Surrogate-model predictions

P6/mmm YCu5 (10-10) deposited on Pmn2_1 Cu2HgSiSe4 (010) by ML-estimated r2SCAN+rVV10 (remark: this method failed a lab check: work of separation) => work of separation 1.8 J m-2
Fd-3m YNi2 (110) deposited on C2/m Ni3Sn4 (20-1) by ML-estimated r2SCAN+rVV10 => work of separation 3.2 J m-2
P6_3/mmc strontium (10-11) deposited on I4/mcm cobalt distannide (100) by ML-estimated r2SCAN+rVV10 => work of separation 2.2 J m-2
Pmna PdP2O6 (210) deposited on Pnnm tetraindium triselenide (100) by ML-estimated r2SCAN+rVV10 => work of separation 1.4 J m-2
P-3m1 discandium carbide (0001) deposited on P-62m tantalum nitride (10-10) by ML-estimated r2SCAN+rVV10 => work of separation 3.8 J m-2
C2/m AlWO4 (20-1) deposited on R3c Ag3AsSe3 (11-20) by ML-estimated r2SCAN+rVV10 => work of separation 0.4 J m-2
P63/mcm Nb5N6(10-10) on P42/nmc HfO2(001) by ML-estimated r2SCAN+rVV10 (remark: this method failed a lab check: work of separation) => work of separation 2.7 J m-2
Imma BaAg2 (112) deposited on P4/mbm Mo3B2 (110) by ML-estimated r2SCAN+rVV10 => work of separation 2.7 J m-2
P6_3/mmc magnesium (10-10) deposited on Pm-3n Nb3Pt (110) by ML-estimated r2SCAN+rVV10 => work of separation 3.1 J m-2
P4/mmm iron platinum (100) deposited on Pm-3m TiRu (111) by ML-estimated r2SCAN+rVV10 => work of separation 4.8 J m-2
TaN-terminated ditantalum nitride (−12−11) covered by iridium (001) by ML-estimated r2SCAN+rVV10 (remark: this method has passed no lab check, and failed one on pairs that react) => work of separation 6 J m-2
rutile-type germanium dioxide (100) covered by indium (101) by ML-estimated r2SCAN+rVV10 (remark: this method failed a lab check: a work of adhesion's change between two substrates) => work of separation 0.5 J m-2
I4/mmm SrGa4 (103) deposited on P6_3/mmc titanium silicon carbide (0001) by ML-estimated r2SCAN+rVV10 => work of separation 3.1 J m-2
TiN(001) on MgB2(10−11) (aluminium diboride structure) by ML-estimated r2SCAN+rVV10 (remark: this method has passed no lab check, and failed one on pairs that react) => work of separation 2 J m-2
zirconium nitride (001) covered by platinum (111) by ML-estimated r2SCAN+rVV10 (remark: this method has passed no lab check, and failed one on pairs that react) => work of separation 4 J m-2
Pm-3m potassium zinc fluoride (100) deposited on R-3 La4Ti3O12 (0001) by ML-estimated r2SCAN+rVV10 => work of separation 1.1 J m-2